compound  space group  method  bulk modulus [GPa]
K3Ta2O7  I4/mmm  ML-r²SCAN  105
AcGd3O6  R-3  ML-r²SCAN  127
Zr3NS4O17F5  P1  ML-r²SCAN  16.9
Li6(TeO4)2ClF  Fm-3m  ML-r²SCAN  67
LaRhCuIn2  I-4m2  ML-r²SCAN  87
Zr2Cu2Sn  P4/mbm  ML-r²SCAN  128
Sc10Ag6S9O9  P212121  ML-r²SCAN  100
Y2In3Ge2  C2/m  ML-r²SCAN  68
Ba3Zn4Si4Ag10  P21/m  ML-r²SCAN  67
Ti4Ir2PtZn  P-6m2  ML-r²SCAN  192
La5Ge3S  P63/mcm  ML-r²SCAN  61
KPtGa6  P4/mmm  ML-PBEsol  65
AlTl2HgS3  P-1  ML-r²SCAN  15.2
Rh4Zn5Ge  C2/m  ML-r²SCAN  172
CaGa2B2O7  Cmcm  ML-r²SCAN+rVV10  111
MgBe7O8  F-43m  ML-r²SCAN  206